A fitted model's guesses (not calculations)

Calculations on the RuSb2(010) (Pnnm)/InSb(110) (F-43m) interface with ML-r²SCAN+rVV10 with HSE06 band edges yield a valence offset (film less substrate) of -0.4 eV.